# Values estimated by a neural network for known or invented materials (not simulated directly)

Y3AsTe2 (space group I4/mmm)
functional: ML-DFT-r2SCAN
bulk modulus B: 67 GPa

VNi2 on AlGaN2(000-1)
functional: ML-DFT-r2SCAN
interface energy: 1.74 J/m2

In2AsP (110) with a ScAg overlayer
functional: ML-DFT-r2SCAN
interface energy: -1.25 J/m2

Se in the Ag matrix (T = 800 K)
functional: ML-DFT-r2SCAN
Gibbs energy of GB segregation: -0.31 eV